# Machine-learning estimates for possibly hypothetical materials

[ML-r²SCAN+rVV10 with HSE06 band edges] MgGeN2(100)/cubic HfO2(111) interface: band offset VBM(MgGeN2) − VBM(HfO2) = 1.2 eV
[ML-r²SCAN+U] NiWSiO6 (Pna21): electron effective mass m* = 4 mₑ
[ML-r²SCAN+rVV10] Al(111) deposited on W-terminated W2B(001) (remark: this method failed a lab check): interfacial work of separation = 4.2 J m-2
[ML-r²SCAN] amorphous W73Hf16Mg11 oxide (remark: a learned potential made the glass): static dielectric constant ε0 = 11
[ML-r²SCAN+rVV10 with HSE06 band edges] hexagonal La(0001) on CaCd2As2(0001) (remark: this method failed a lab check): electron injection barrier = 0.3 eV
[ML-r²SCAN+rVV10] single-layer WSSe (Se side down)/Au(110): ideal work of separation (unrelaxed) = 0.7 J m-2
[ML-r²SCAN+rVV10] single-layer InSe/W(110): ideal work of separation (unrelaxed) = 4.2 J m-2
[ML-HSE06] Na2AlInBi4Te2W (P-1): estimated VBM–CBM gap = 0.5 eV
[ML-r²SCAN] V8Te7Au (Pm-3m): ωp = 1.1 eV
[ML-r²SCAN] SrWSi (Pnma), (001) surface plane: O adsorption energy (r2SCAN) = -1.8 eV
[ML-r²SCAN] Mn2FeC (P21/c), (001) surface: r2SCAN-calculated adsorption energy E_ads for OH = -1.1 eV
[ML-r²SCAN+rVV10] monolayer SnO on Au(100): ideal work of separation (unrelaxed) = 1.3 J m-2
[ML-r²SCAN+rVV10] single-layer α-In2Se3 (octahedral In down)/VN(100): ideal work of separation (unrelaxed) = 0.8 J m-2
[ML-HSE06+SOC] In0.5Ga0.5As0.8125P0.1875/In0.4375Al0.1875Ga0.375As heterostructure on a (110) In0.625Al0.375As substrate (remark: this method failed a lab check): band offset CBM(In0.4375Al0.1875Ga0.375As) − CBM(In0.5Ga0.5As0.8125P0.1875) = 0.1 eV
[ML-r²SCAN] NiTeSeCl6 (P4mm): mean linear CTE at 300 K = 28 ppm/°C
[an ML model of the study of adsorption in HSE06 (starting from r²SCAN's structures)] Fe2CrGe (Fm-3m), (110) surface plane: DFT-HSE06 adsorption energy of atomic hydrogen = -0.9 eV